Approximate values from a learned model for real and hypothetical materials (not first-principles results):

When Sr migration by the vacancy mechanism in SrY2O4 (Cmcm) (charge: 2, path: the easiest) is calculated with ML-r2SCAN on a learned potential's paths, the E$_{mig}$ is 1.22 eV.
We ran ML-r2SCAN on a learned potential's paths on N diffusion via vacancies in Sr$_{8}$Cr$_{3}$N$_{8}$ (P6$_{3}$cm) (ion charge: -3, path: the easiest) and found that its E$_{mig}$ is 1.71 eV.
We ran ML-r2SCAN on a learned potential's paths on Zn diffusion via vacancies in body-centered cubic Zn (path: the easiest) and found that its E$_{mig}$ is 0.19 eV.
We ran ML-r2SCAN on a learned potential's paths on Se hopping between interstitial positions in MgTa$_{8}$Se$_{8}$ (Pnma) (path: the easiest) and found that its E$_{mig}$ is 0.96 eV.
When N diffusion via vacancies in C$_{6}$H$_{5}$BrN$_{2}$O$_{2}$ (Pna2$_{1}$) (ion charge: 2, path: the easiest) is calculated with ML-HSE06 on a learned potential's paths, the E$_{mig}$ is 1.02 eV.
We ran ML-r2SCAN on a learned potential's paths on Mg migration by the vacancy mechanism in MgCN2 (I-42d) (charge: 2, path: the easiest) and found that its E$_{mig}$ is 0.73 eV.
When P diffusion via vacancies in Ti$_{2}$O$_{2}$(PO$_{4}$) (C2/m) (ion charge: 2, path: the easiest) is calculated with ML-HSE06 on a learned potential's paths, the E$_{mig}$ is 2.69 eV.
We ran ML-r2SCAN on a learned potential's paths on Mg diffusion via vacancies in MgMoO$_{4}$ (R$\bar{3}$) (ion charge: 2, path: the easiest) and found that its E$_{mig}$ is 1.32 eV.
When O diffusion via vacancies in rock-salt RaO (ion charge: -2, path: the easiest) is calculated with ML-r2SCAN on a learned potential's paths, the E$_{mig}$ is 0.84 eV.
When Bi migration by the interstitial mechanism in Si2BBi (I-42d) (path: the easiest) is calculated with ML-r2SCAN on a learned potential's paths, the E$_{mig}$ is 0.56 eV.
When W hopping between interstitial positions in face-centered cubic W (path: the easiest) is calculated with ML-r2SCAN on a learned potential's paths, the E$_{mig}$ is 0.26 eV.
We ran ML-HSE06 on a learned potential's paths on O diffusion via vacancies in Ba$_{2}$Nb$_{2}$Ni$_{2}$Bi$_{2}$O$_{15}$ (Imma) (ion charge: -2, path: the easiest) and found that its E$_{mig}$ is 0.91 eV.